# Estimates from a network trained on simulations for known or invented materials

We ran ML-r2SCAN+rVV10 on CoAl (110) on V-terminated SrVO3 (001) (remark: this method failed a lab check) and found that its work of separation is 1.89 J/m².
When a-Ge51Se32Te17 is calculated with ML-r2SCAN+rVV10 (remark: a learned potential made the glass), the Young's modulus is 30.6 GPa.
When orthorhombic Al4Ca2Si5O18 (Cccm) is calculated with ML-r2SCAN meta-GGA, the formation energy is -3.25 eV per atom.
We ran ML-r2SCAN+rVV10 on monolayer SnS2 on PdBi2 and found that its unrelaxed work of separation is 0.43 J/m².
When monoclinic KAs10HAu7I3 (C2) is calculated with ML-r2SCAN meta-GGA, the shear modulus is 14.3 GPa.
We ran ML-r2SCAN+rVV10 on a learned potential's paths on B migration by the interstitial mechanism in BGa7Sb8 (Pm) (charge: 3, path: the easiest) and found that its migration barrier is 0.89 eV.
When TiSi2 on GaN(0001) is calculated with ML-r2SCAN meta-GGA, the interface energy is 0.84 J/m².
When the (001) surface of ScTa6Ge (P4/nmm) is calculated with ML-RPBE, the adsorption energy of N by RPBE is -2.06 eV.
When monoclinic K2TeCl2F4 (C2/m) is calculated with ML-HSE06 hybrid DFT, the estimated band gap is 4.37 eV.
When As on Cr's site in Mg2ZnCrN4 (I-42m) is calculated with ML-HSE06 hybrid DFT (remark: further charges may be stable), the transition level above valence band (0/-1) is 1.37 eV.
When a-Si0.81Y0.19O0.972N0.622 is calculated with ML-r2SCAN meta-GGA (remark: a learned potential made the glass), the static dielectric constant is 8.5.
When CaAl2Zn23Co2N17 (Pm) is calculated with ML-r2SCAN meta-GGA, the formation energy is -0.19 eV per atom.
When Ir (001) on BAs (110) is calculated with ML-r2SCAN+rVV10 with HSE06 band edges, the electron barrier is 1.56 eV.
We ran an ML model of the study of adsorption in HSE06+D4 (starting from r2SCAN's structures) on the (201) surface plane of tetragonal CoW2B2 (P4/mbm) and found that its adsorption energy of NH3 by HSE06+D4 is -1.46 eV.
When Al (001) on MgF2 (101) is calculated with ML-r2SCAN+rVV10 (remark: this method failed a lab check), the work of separation is 0.37 J/m².
When the (230) surface plane of orthorhombic ScSe2H (Pmn21) (from the bulk band edges) is calculated with ML-HSE06 hybrid DFT, the ionization energy is 5.98 eV.
We ran ML-r2SCAN with HSE06 band edges on Li on Zn's site in Nd2ZnZrO6 (R3) (remark: further charges may be stable; 4f levels left out) and found that its transition level above valence band (0/-1) is 0.73 eV.
When monoclinic PtNi2Ga6Hf3Ca6 (Pm) is calculated with ML-r2SCAN meta-GGA, the plasma frequency is 2.40 eV.
We ran ML-r2SCAN+rVV10 with HSE06 band edges on the orthorhombic perovskite BaTiO3 (100)/Pr2O2Te (101) heterointerface (remark: 4f levels left out) and found that its valence offset (film less substrate) is -2.58 eV.
We ran ML-r2SCAN+D3 on a-As46Ge5Se49 (remark: a learned potential made the glass) and found that its formation energy is -0.01 eV/atom.
When Pd (111) on anatase-structured TiO2 (001) is calculated with ML-r2SCAN+rVV10 (remark: this method failed a lab check), the work of separation is 1.30 J/m².
We ran ML-r2SCAN meta-GGA on YSbO4 (I41/a) and found that its estimated band gap is 3.37 eV.
We ran an ML model of the study of adsorption in HSE06+D4 (starting from r2SCAN's structures) on the (101) surface plane of monoclinic Bi3Ca6P (P21/c) and found that its adsorption energy of H by HSE06+D4 is -0.11 eV.
When the (010) surface plane of orthorhombic Zn4CdTe4Se (Imm2) is calculated with ML-r2SCAN+rVV10, the ionization energy is 5.52 eV.